Estimates, from a fitted model

# ML-estimated band gap energy [electron volts]; ML-estimated shear modulus [GPa]; ML-estimated highest phonon frequency [cm^-1]; ML-estimated H_V [HV]; ML-estimated thermal conductivity [W/(cm K)]
Pr0.02Gd0.98VO4: 3.8 47.6 880 623 0.079
BiTeF (P3m1): 0.71 13.2 230 145 0.0104
Na3Ti2C2N5: 2.4 29.7 1700 395 0.0372
Ca2NiO2Ag2S2: 1.6 35.8 550 283 0.0171
CuAu2O3F2: 1.7 28.6 730 359 0.0331
Mg0.04Mn0.96O2 (P42/mnm): 1.0 108 780 1262 0.164
CuGa0.9In0.1Te2: 1.3 24.4 210 251 0.0453
Si0.7Sn0.3Bi2Te4: 0.22 18.7 240 75 0.0063